Every entry in this file is a machine-learned estimate of what the listed functional would return, not a calculated or measured result. Some random noise has been added.

[ML-estimated DFT-r2SCAN] The bulk-to-interface segregation energy for Y on Si(111) with Al occupying one Si site at the interface (remark: an idealized interface) is -1.4 eV.
For Ga at a site normally held by Si at the junction of BaGe6 and Si(110) (remark: an idealized interface), the energy of segregation (dopant at the optimal interface site minus dopant in the semiconductor) at the ML-estimated DFT-r2SCAN level of theory is -0.7 eV.
With the ML-estimated DFT-r2SCAN functional, the dopant segregation energy for In occupying one Si site at the interface that Si(111) forms with Pt2Ge (remark: an idealized interface) works out to -1.5 eV.
For reference, the ML-estimated DFT-r2SCAN segregation energy (dopant energy at the best interface site minus that inside the semiconductor) for S substituting for Si at the boundary between Si(001) and a film of PdGa (relaxed from COD 8103055) (remark: an idealized interface) is about -2.4 eV.
Here the dopant segregation energy (positive if the dopant prefers the semiconductor interior to every interface site) for the Na interstitial at the Si(001) face beneath a layer of RhSb (remark: an idealized interface) is given by ML-estimated DFT-r2SCAN as about -1.7 eV.
The short answer is that the ML-estimated DFT-r2SCAN segregation energy (final minus initial energy as the dopant leaves the semiconductor interior for the best interface site) for substitutional Se at the Si(111) face beneath a layer of Ti3Pt5 (relaxed from COD 1522192) (remark: an idealized interface) is -1.7 eV.
Note that the ML-estimated DFT-r2SCAN dopant segregation energy (best interface site relative to the semiconductor interior, negative if the interface is preferred) for the Cu interstitial where MnSi meets SiGe(001) (remark: an idealized interface) is about -1.33 eV.
If ML-estimated DFT-r2SCAN is used for an interstitial N atom at an interface site in the ZrVSi/Si(001) stack (remark: an idealized interface), the resulting dopant segregation energy is -1.6 eV.
The best-site segregation energy (interface minus semiconductor interior) for one Sb atom in place of a host Si atom at the interface that Si(001) forms with NbS (remark: an idealized interface), according to ML-estimated DFT-r2SCAN, is -0.66 eV.
When the Se_Si substitutional defect at the Si(111) face beneath a layer of Y5Ge3 (Mn5Si3 type) (remark: an idealized interface) is treated with ML-estimated DFT-r2SCAN, the interface segregation energy (lowest-energy interface site minus semiconductor bulk site) is -3.25 eV.
Using ML-estimated DFT-r2SCAN, we find that the segregation energy (energy change on moving the dopant from inside the semiconductor to its most stable interface site) for the Zr_i defect at the interface that Si(110) forms with Hf2Ga3 (remark: an idealized interface) is -3.36 eV.
